Approximate values from a learned model (not first-principles results):

ML-r²SCAN+rVV10 gives bilayer Sb2Se2S (remark: this method failed a lab check) a work of separation of 0.30 J/m².

ML-r²SCAN+rVV10 with HSE06 band edges predicts that Im-3m Mo(100) on Pc Ag2ZnSiS4(010) (remark: this method failed a lab check) has an electron barrier of 1.2 eV.